Machine-learning estimates, not calculations

According to surrogate HSE06, Ag migration by the vacancy mechanism in ZrO2 [P42/nmc] (tetragonal, on Zr's site, paired with a vacancy of Zr, charge -6) has a migration barrier of 2.72 eV.
According to ML-estimated HSE06, Ge on Ga's site next to Te on N's site in hexagonal GaN has a binding energy of the pair in charge state +2 of -0.57 eV.
According to surrogate HSE06, the N_C-Sb_Si complex in β-SiC (remark: shallow levels aren't counted) has a +2/+1 charge-state transition energy above the VBM of 1.67 eV.
At the estimated HSE06 level, antimony migration by the interstitial mechanism in HfSiO4 [I41/amd] (zircon-type, charge +5) shows a diffusion barrier of 1.95 eV.
According to ML-estimated HSE06, a complex of a Ge atom occupying a Zr site and a K atom occupying a Hf site in Hf0.5Zr0.5O2 in hafnia's polar orthorhombic form, with Hf and Zr in alternate (001) planes has a defect-pair binding energy for Ge_Zr(0) + K_Hf(+1) → Ge_Zr–K_Hf(+1) of 1.26 eV.
According to surrogate HSE06, Te occupying one O site next to a single In atom replacing Hf in monoclinic HfO2 (remark: shallow levels aren't counted) has a ε(+7/+5) referenced to the valence band edge of 0.46 eV.
At the estimated HSE06 level, the nearest-neighbour pair of F substituting for O and Zr occupying one Cu site in Cu2O [Pn-3m] shows a binding energy (Fermi level at the valence band's top) of -0.47 eV.
At the estimated HSE06 level, the nearest-neighbour configuration of a single H interstitial and Cl at an interstitial site in diamond-cubic Ge [Fd-3m] shows a pair binding energy (Cl_i(+1) + H_i(-1) → Cl_i–H_i(0)) of 1.39 eV.